Machine-learning estimates, not calculations

LiPd (0001) [P-6m2] grown on SiO2 (10-11) [P3221] was studied in ML-estimated r2SCAN+rVV10 (remark: this method failed a lab check: work of separation), where its work per unit area to separate the interface into two free surfaces equals 3.19 J m⁻².

SrF2 (111) [Fm-3m] grown on SrCN2 (01-12) [R-3m] was studied in ML-estimated r2SCAN+rVV10, where its work per unit area to separate the interface into two free surfaces equals 0.55 J m⁻².

Pm-3m LaPb3(110) on Pm-3m TiIr3(110) was studied in ML-estimated r2SCAN+rVV10, where its work per unit area to separate the interface into two free surfaces equals 3.03 J m⁻².

Co2FeAl (100) [Fm-3m] grown on MnPt (001) [P4/mmm] was studied in ML-estimated r2SCAN+rVV10, where its work per unit area to separate the interface into two free surfaces equals 5.22 J m⁻².

Ni2Ge (100) [Pnma] grown on TiSi (110) [Pnma] was studied in ML-estimated r2SCAN+rVV10, where its work per unit area to separate the interface into two free surfaces equals 3.09 J m⁻².

MnAl (001) [P4/mmm] grown on KAuO2 (010) [Pmmm] was studied in ML-estimated r2SCAN+rVV10 (remark: this method failed a lab check: work of separation), where its work per unit area to separate the interface into two free surfaces equals 0.24 J m⁻².

Within ML-estimated r2SCAN+rVV10, Fm-3m Rh(100) on Cmcm CrB(111) is found to have a work per unit area to separate the interface into two free surfaces of 5.12 J m⁻².

LaGa2 (10-12) [P6/mmm] grown on TaNi3 (010) [Pmmn] was studied in ML-estimated r2SCAN+rVV10, where its work per unit area to separate the interface into two free surfaces equals 3.74 J m⁻².

NiTe2 (0001) [P-3m1] grown on TaS3 (10-2) [P21/m] was studied in ML-estimated r2SCAN+rVV10, where its work per unit area to separate the interface into two free surfaces equals 0.23 J m⁻².

Within ML-estimated r2SCAN+rVV10, PtSn (10-10) [P63/mmc] grown on Si (100) [Fd-3m] (remark: this method failed a lab check: work of separation) is found to have a work per unit area to separate the interface into two free surfaces of 1.86 J m⁻².

Fm-3m LaMg3(111) on P63/mmc Er(0001) was studied in ML-estimated r2SCAN+rVV10, where its work per unit area to separate the interface into two free surfaces equals 2.01 J m⁻².

Si-terminated Mo5Si3 (110) with a Pt (111) overlayer was studied in ML-estimated r2SCAN+rVV10 (remark: this method has passed no lab check, and failed one on pairs that react), where its reversible work per unit area to separate the interface into two free surfaces equals 4.3 J m⁻².